Surrogate-model predictions

wurtzite ZnO, mobile interstitial As with charge +5 by ML-estimated r2SCAN → hopping barrier for long-range diffusion 1.97 eV
zinc-blende InP, substitutional sulfur on the phosphorus sublattice paired with a Ni_i interstitial by ML-predicted HSE06 → binding energy, neutral complex from neutral partners 0.04 eV
monoclinic HfO2, complex of a Nb_Hf substitution and interstitial Co by ML-estimated HSE06 → association energy for Nb_Hf(+1) + Co_i(+3) → Nb_Hf–Co_i(+4) -0.5 eV
BeO, Cl(O) diffusing via V(O) [+3], wurtzite by ML-r2SCAN → diffusion barrier 2.79 eV